Within ML-r2SCAN+rVV10, SnMgCu2Te2S2 (Fmm2, no. 42) (T = 300 K) is found to have a lattice thermal conductivity in 100 nm grains of 2.4 W/(m K).
TaHoLa2O7 (Imma, no. 74) (T = 300 K) was studied in ML-r2SCAN meta-GGA, where its lattice thermal conductivity in 100 nm grains equals 1.6 W/(m K).
Bi2S3 (P-3m1, no. 164) (T = 300 K) was studied in ML-r2SCAN+rVV10, where its lattice thermal conductivity in 100 nm grains equals 1.9 W/(m K).
Within ML-r2SCAN meta-GGA, Ru2Sr5O10 (C222_1, no. 20) (T = 300 K) is found to have a lattice thermal conductivity in 100 nm grains of 1.2 W/(m K).
Within ML-r2SCAN+rVV10, Li6Na4Po5Br18Cl12 (P-31m, no. 162) (T = 300 K) is found to have a lattice thermal conductivity in 100 nm grains of 0.6 W/(m K).
Within ML-r2SCAN+rVV10, SnBa4As4 (P4_2/nmc, no. 137) (T = 300 K) is found to have a lattice thermal conductivity in 100 nm grains of 0.9 W/(m K).
Tl3SiGe3Se11 (Pmn2_1, no. 31) (T = 300 K) was studied in ML-r2SCAN meta-GGA, where its lattice thermal conductivity in 100 nm grains equals 0.33 W/(m K).
Within ML-r2SCAN meta-GGA, Cd(OH)Cl (P63mc) (at 300 K) is found to have a lattice thermal conductivity in 100 nm grains of 2.1 W/(m K).